- Sr₉Mo₆Au₂O₁₉ (#63): ML-r²SCAN predicted band gap 0.05 eV
- P3̄m1 Co₂AlSi₂(112̄0) on a F4̄3m CdTe(110) substrate: ML-r2SCAN+rVV10 (remark: this method failed a lab check) ideal work of separation 1.03 J m-2